These calculated values have been blurred a little, so none is exact

Calculations on the Ti_Mg–Na_Mg pair in rocksalt MgO with approximate HSE06 hybrid DFT yield an E_bind (positive = bound) for Na_Mg¹⁻ + Ti_Mg⁰ ⇌ (Na_Mg–Ti_Mg)¹⁻ of -0.12 eV.
With approximate HSE06 hybrid DFT, we obtain for a vacancy of W next to interstitial H in 2H-WSe2 (P63/mmc) an E_bind (positive = bound) for neutral pair from neutral constituents of 1.3 eV.
With approximate HSE06 hybrid DFT, we obtain for Al on Zr's site next to N on O's site in monoclinic ZrO2 (P21/c) an E_bind (positive = bound) for Al_Zr¹⁻ + N_O¹⁻ ⇌ (Al_Zr–N_O)²⁻ of -0.29 eV.
With approximate HSE06 hybrid DFT, we obtain for the Mg_Hf–Ca_Hf pair in m-HfO₂ (remark: the host may rearrange around Ca_Hf–Mg_Hf(0); the host may rearrange around Ca_Hf(0)) an E_bind (positive = bound) for neutral pair from neutral constituents of 0.64 eV.